In place of calculations or measurements, all entries below give a machine-learned model's estimate of what the named method would yield. Some random noise has been added.

[ML-estimated HSE06] The binding energy for O substituting for Si adjacent to the Nb interstitial in SiGe (F-43m) (remark: all defects neutral) is 2.7 eV.
Based on ML-estimated HSE06, the neutral complex binding energy for the nearest-neighbour configuration of Na occupying one Ge site and the Fe_Si substitutional defect in SiGe, ordered as zinc blende (the real alloy is random) is estimated at about 1.69 eV.
At the ML-estimated HSE06 level, the neutral-pair binding energy for the nearest-neighbour pair of one F atom in place of a host Si atom and the Fe-on-Ge substitution in SiGe, ordered as zinc blende (the real alloy is random) is 1.52 eV.
For the interface segregation energy (referenced to the dopant inside the semiconductor, negative if the best interface site attracts it) for a single Al atom replacing Si at the boundary between Si(111) and a film of ZrMo2 (remark: an idealized interface), the ML-estimated r2SCAN value is about -1.5 eV.
For the film-substrate work of separation (including relaxation, with the impurity remaining on the surface where it is more stable) for the Rh(111)/PtCoO2(11-20) (delafossite structure) interface after the addition of F at an areal density of 11.3 nm^-2 (remark: not checked against measurements), the ML-estimated r2SCAN value is about 1.66 J/m2.
The ML-estimated r2SCAN value of the dopant segregation energy (best interface site relative to the semiconductor interior, negative if the interface is preferred) for an interstitial Cl atom at the SiGe(001) face beneath a layer of Zr2Ni (relaxed from COD 1539772) (remark: an idealized interface) is -3.5 eV.
